{"compound": "Na15Mg4Al7Sn4O30", "space_group": "C2", "system": "F on O's site", "method": "an ML model of the study of a defect (r²SCAN, against HSE06's band edges)", "remark": "further charges may be stable", "defect's formation energy in mid-gap, under the growth that favours it [eV]": 0.4}